Machine-learning estimates (not first-principles results)

Q: What does ML-r²SCAN+rVV10 give for orthorhombic BaZnCl4 [Pbcn, No. 60]?
A: The hole mass is 3.9 m_e.

Task: estimate the ML-r²SCAN+rVV10 result for Si0.63Ca0.19Al0.18O1.294N0.284 glass (remark: a learned potential made the glass).
Answer: formation energy -2.73 eV/atom

Q: What does ML-r²SCAN+rVV10 give for triclinic Ba4RuCuZn2 [P1, No. 1]?
A: The energy of formation is -0.06 eV/atom.

Task: estimate the ML-DFT (r2SCAN) result for monoclinic BaCaW2O8 [P21/c, No. 14].
Answer: energy of formation -2.84 eV/atom

Q: What does ML-DFT (r2SCAN) give for P37Se35Te28 glass (remark: a learned potential made the glass)?
A: The static dielectric constant is 16.7.

Task: estimate the ML-hybrid DFT (HSE06) result for Si49Se51 glass (remark: a learned potential made the glass).
Answer: predicted gap without tail states 2.39 eV

Q: What does ML-hybrid DFT (HSE06) give for hexagonal Y4VS8 [P63/mmc, No. 194]?
A: The predicted band gap is 0.88 eV.

Q: What does ML-r²SCAN+rVV10 give for Ga-Ge-O-N glass (cation ratio Ga:Ge = 81:19, N/(N+O) = 0.64) (remark: a learned potential made the glass)?
A: The density is 5.24 g/cm³.

Task: estimate the ML-DFT (r2SCAN) result for tetragonal Fr3PtH5 [P4/mbm, No. 127].
Answer: energy of formation -0.37 eV/atom

Task: estimate the ML-r²SCAN+rVV10 result for monoclinic MgSiS2 [P2/m, No. 10].
Answer: bulk modulus 51.0 GPa

Q: What does ML-HSE06 + spin-orbit coupling give for the InAs–In0.375Ga0.625As0.9375P0.0625 heterointerface, strained to Al0.75Ga0.25As (001) (remark: this method failed a lab check)?
A: The hole barrier from the first layer into the second is 0.23 eV.

Q: What does ML-r²SCAN+rVV10 give for cubic Ca4Au3Sb [Im-3m, No. 229]?
A: The bulk modulus is 56 GPa.

Task: estimate the ML-r²SCAN+rVV10 with HSE06 band edges result for cubic PtAl (110)/cubic BaO (100) (remark: this method failed a lab check).
Answer: electron barrier 0.35 eV

Q: What does ML-DFT (r2SCAN) give for Ta2B on ZnO(000-1)?
A: The interface energy is -1.12 J/m².

Q: What does ML-DFT (r2SCAN) give for TaN on SiGe(110)?
A: The interface energy is -0.24 J/m².

Task: estimate the ML-DFT (r2SCAN) result for the (0001) surface of Cs3Se2S [P-62m].
Answer: surface energy 0.20 J/m2